a cubic CoSi(100)/orthorhombic BiTaO4(010) stack was studied in ML-r2SCAN+rVV10 (remark: this method failed a lab check), where its work of separation equals 0.92 J/m².

Within ML-r2SCAN+rVV10, I41/amd YSi2(001) on C2/m SrBi2O4(100) (remark: this method failed a lab check) is found to have a work of separation of 0.49 J/m².

a hexagonal Cd(0001)/rhombohedral Y2C(0001) stack was studied in ML-r2SCAN+rVV10 (remark: this method failed a lab check), where its work of separation equals 2.10 J/m².

Within ML-r2SCAN+rVV10, a PbFCl-type LaSF(001)/tetragonal InPS4(100) stack (remark: this method failed a lab check) is found to have a work of separation of 0.29 J/m².